A machine-learned model estimated all of the following values to approximate the stated functional; they are not calculations or measurements. Some random noise has been added.

ML-predicted DFT-r2SCAN | chlorine at an interstitial site where PdSi meets Si(110) (remark: an idealized interface) | segregation energy (energy change on moving the dopant from inside the semiconductor to its most stable interface site) | -3.26 eV
In the case of SrF2(110) covered first with a sheet density of 6.4e14 nitrogen atoms per cm² and then with Ru(0001) (remark: not checked against measurements), the relaxed separation energy per unit area from ML-predicted DFT-r2SCAN is 0.09 J m⁻².
Here the binding energy E$_{b}$ (energy cost of separating the pair) for neutral pair from neutral constituents for the complex formed by a substitutional barium dopant and chlorine at an interstitial site in Si is given by ML-predicted DFT-HSE06 as 2.24 eV.
For the bulk-to-interface segregation energy of the Sc5Pb3/Ge(100) interface with the tantalum interstitial (remark: an idealized interface), ML-predicted DFT-r2SCAN yields -2.2 eV.
Within the ML-predicted DFT-HSE06 approximation, the binding energy (positive if they attract) (between neutral defects) for a complex of the B interstitial and a Sc dopant on a Ge site (B<sub>i</sub>–Sc<sub>Ge</sub>) in zinc-blende Si<sub>0.5</sub>Ge<sub>0.5</sub> (an ordered alloy) takes the value 4.3 eV.
For the incremental binding energy (separate cluster and interstitial minus the combined complex, all neutral) of interstitial tantalum trapped by a monovacancy with four N substituted in its first shell in diamond-cubic Ge, ML-predicted DFT-HSE06 yields 4.14 eV.
If ML-predicted DFT-HSE06 is used for a complex of N substituting for O and an Al interstitial (N_O–Alᵢ) in C-type Sc₂O₃, the resulting binding energy (positive if they attract) (between neutral defects) is 5.0 eV.
For the binding energy (positive if they attract) (between neutral defects) for the Cd_Ge–Ag_Ge complex in α-germanium, the ML-predicted DFT-HSE06 value is 0.7 eV.
We report the ML-predicted DFT-r2SCAN impurity-modified work of separation for the interface between W(110) and NbO(110) containing phosphorus at 0.93 monolayer coverage (remark: not checked against measurements) as 2.34 J m⁻².
The segregation energy for ScPt3 on Si(100) with nitrogen substituting for Si at the interface (remark: an idealized interface), according to ML-predicted DFT-r2SCAN, is -1.88 eV.
The ML-predicted DFT-HSE06 functional places the sequential binding energy (energy with which the preformed neutral cluster holds one further neutral interstitial) for the complex formed when interstitial silver joins the SV complex in α-Ge at about 3.3 eV.
ML-predicted DFT-HSE06 puts the binding energy of the complex (neutral defects, > 0 is attractive) for the N-Ni pair (N(O)–Ni(i)) in monoclinic zirconium(IV) oxide at 3.6 eV.
For manganese at an interstitial site in the interfacial region of Pd/SiGe(110) (remark: an idealized interface), the minimum segregation energy (interface minus semiconductor interior, at the most favourable site) at the ML-predicted DFT-r2SCAN level of theory is about -1.97 eV.
This section concerns an overlayer of Ag(111) on Mo-terminated Mo2B(001) with nitrogen at 0.69 monolayer coverage at the buried interface (remark: this method has passed no lab check, and failed one on pairs that react), whose relaxed separation energy per unit area in ML-predicted r2SCAN+rVV10 is 1.3 J m⁻².
For the V3Ge/Si(111) interface with sulfur occupying one Si site (remark: an idealized interface), we find the ML-predicted DFT-r2SCAN interfacial dopant segregation energy to be about -2.13 eV.
As for the Pt(001)/O-terminated PdCoO2(0001) interface with 6.1 atoms of oxygen per square nanometre (remark: this method has passed no lab check, and failed one on pairs that react), the work of separation after relaxation with ML-predicted r2SCAN+rVV10 comes out at 1.1 J m⁻².
The ML-predicted r2SCAN+rVV10 result for the relaxed interfacial work of separation of corundum-type Al2O3(0001) coated with Cu(111), with 5.1 atoms/nm² of zirconium at the boundary (remark: this method failed a lab check: a work of adhesion's change between two substrates) is 2.80 J m⁻².
[ML-predicted DFT-HSE06] The binding energy (> 0 is attractive) for neutral pair from neutral constituents for a Ta_Ge-H_Ge pair in zinc blende Si₀.₅Ge₀.₅ (ordered alloy phase) is about 2.6 eV.
